Estimated by a model fitted to DFT

[surrogate HSE06] h-BN (space group P63/mmc, hexagonal), Be–Ge complex (Be(B)–Ge(B)) (remark: shallow levels aren't counted): (+/0) level's depth below the conduction band minimum = 5.49 eV
[ML-predicted HSE06] monoclinic HfO2 (space group P21/c, monoclinic), Re–vacancy complex (Re(Hf)–v(O)) (remark: shallow levels aren't counted): (-/2-) level relative to the valence band maximum = 4.9 eV
[ML-predicted HSE06] GaN, Li–Nb complex (Li(Ga)–Nb(Ga)): pair binding energy for EF = Ev + Eg/2 (isolated defects minus complex) = 2.25 eV
[ML-predicted HSE06] 2H-MoS2, B–Nb complex (B(Mo)–Nb(Mo)) (remark: shallow levels aren't counted): (-/2-) level relative to the valence band maximum = 0.65 eV